| formula | functional | electron barrier [eV] |
|---|---|---|
| interface between Sn(100) and KCl(110) (rock salt structure) | ML-r2SCAN+rVV10 with HSE06 band edges | 2.94 |